compound & space group & system & functional & result \\
\hline
orthorhombic CaLaInIr$_{2}$(112) surface & Immm, no. 71 & - & an ML model of the study of adsorption in HSE06+D4 (starting from r2SCAN's structures) & hydrogen adsorption energy E$_{ads}$ at the HSE06-D4 level -1.0 eV \\
orthorhombic Al$_{3}$GaCu$_{4}$Pt$_{6}$(031) surface & Imma, no. 74 & - & ML-RPBE & RPBE-calculated carbon adsorption energy ΔE_C* 3.2 eV \\
InGaSe3 & P61 & (11-20) surface & an ML model of the study of adsorption in HSE06+D4 (starting from r2SCAN's structures) & hydrogen adsorption energy E$_{ads}$ at the HSE06-D4 level 0.3 eV \\
fcc Ni(111) surface & - & - & ML-RPBE & RPBE-calculated hydrogen adsorption energy ΔE_H* -0.4 eV \\
orthorhombic Fe$_{2}$PdB(101) surface & Pnma, no. 62 & - & ML-r²SCAN & E$_{ads}$(O) from r2SCAN -0.9 eV \\
monoclinic Tb$_{16}$GaP$_{15}$(010) surface & Cm, no. 8 & - & an ML model of the study of adsorption in HSE06+D4 (starting from r2SCAN's structures) & hydrogen adsorption energy E$_{ads}$ at the HSE06-D4 level -0.6 eV \\
tetragonal CO$_{2}$(100) surface & P4$_{2}$/mnm, no. 136 & - & ML-r²SCAN & energy of adsorption of NH$_{3}$ (r²SCAN meta-GGA) -0.9 eV \\
AgAl8 & Fddd & (111) surface & ML-RPBE & RPBE-calculated nitrogen adsorption energy ΔE_N* -1.0 eV \\
Cu3N & Pm-3m & (111) surface & an ML model of the study of adsorption in HSE06+D4 (starting from r2SCAN's structures) & sulfur adsorption energy E$_{ads}$ at the HSE06-D4 level -1.2 eV \\
hexagonal Sc$_{4}$SiC$_{2}$Sb(10$\bar{1}$2) surface & P$\bar{6}$m2, no. 187 & - & ML-RPBE & RPBE-calculated nitrogen adsorption energy ΔE_N* -1.3 eV \\
CuLa7S6 & R-3 & (3-2-12) surface & ML-RPBE & RPBE-calculated hydrogen adsorption energy ΔE_H* -0.4 eV \\
orthorhombic KCaCrO$_{3}$(110) surface & Cmc2$_{1}$, no. 36 & - & ML-RPBE & RPBE-calculated adsorption energy E$_{ads}$ for OH -0.6 eV \\